Estimates for ideal, clean interfaces

With ML-estimated r2SCAN+rVV10, we obtain for LaMg(111) (Pm-3m) covered by Sr2Ru3O10(100) (C2/m) an interface separation energy of 4.2 J m⁻².